Output of a DFT surrogate for real and hypothetical materials

antimony pentabromide [Pbcm] by ML-r²SCAN+rVV10 shifted to the HSE06 gap → refractive index at long wavelengths 2.13
O₆H₂₀N₄Hf [C2/c] by ML-r²SCAN+rVV10 shifted to the HSE06 gap → refractive index at long wavelengths 1.586
MgAl₂Cu₂Sn₂S₈ [P4̄2m] by ML-r²SCAN shifted to the HSE06 gap → refractive index at long wavelengths 2.56
Cs₃RbIr₂O₈ [P3̄m1] by ML-r²SCAN shifted to the HSE06 gap → refractive index at long wavelengths 1.91
MgCaMn₃O₈ [Cm] by ML-r²SCAN+U shifted to the HSE06 gap → refractive index at long wavelengths 2.24
YFeCl₆ [P4₁] by ML-r²SCAN shifted to the HSE06 gap → refractive index at long wavelengths 1.88
Na₅La₅Si₄N₁₂ [P4̄b2] by ML-r²SCAN shifted to the HSE06 gap → refractive index at long wavelengths 2.25
NaTlP₂Cl₄O₁₄ [Cc] by ML-r²SCAN+rVV10 shifted to the HSE06 gap → refractive index at long wavelengths 1.65